Provenance: each value below was estimated by a machine-learned model emulating the named method, and none was calculated or measured. Some random noise has been added.

As for an interstitial Na atom with S on the Si sublattice as its nearest neighbour in SiGe, the pairing energy (isolated neutral defects minus neutral pair, positive if bound) with surrogate HSE06 comes out at 0.5 eV.
Question: For an extra Co atom between lattice sites trapped by a vacancy with three Se on neighbouring lattice sites in Si, what is the interstitial trapping energy (energy before capture minus energy after, neutral charge states throughout) in surrogate HSE06? Answer: about 1.8 eV.
The surrogate HSE06 functional places the association energy (energy released on pairing, with all species neutral) for the nearest-neighbour configuration of Ga substituting for Ge and a single Ga atom replacing Ge in SiGe at 0.3 eV.
For the nearest-neighbour configuration of interstitial Hf and Ru substituting for Si in SiGe, the neutral complex binding energy at the surrogate HSE06 level of theory is 2.2 eV.
The defect binding energy (pair and separate parts all uncharged, positive means bound) for the first-neighbour pair formed by a single Pd interstitial and F at an interstitial site in germanium, according to surrogate HSE06, is about 0.90 eV.
Our surrogate HSE06 estimate of the binding energy (energy released when two neutral defects form a neutral pair) for the 1NN complex of Co on the Si sublattice with the Ti interstitial in Si is about 1.9 eV.
The table lists the surrogate HSE06 pair dissociation energy (energy needed to split the neutral pair into isolated neutral defects) for a defect pair in SiGe (F-43m) with the F-on-Si substitution next to the Ru interstitial as about 2.3 eV.
When Si with the Hf-on-Si substitution sitting right next to Y at a site normally held by Si (remark: all defects neutral) is treated with surrogate HSE06, the pair binding energy is 2.4 eV.
The surrogate HSE06 number for the trapping energy (energy released when the neutral cluster binds one more neutral interstitial) of the defect in silicon made by adding an interstitial F atom to the SbV complex is about 2.5 eV.
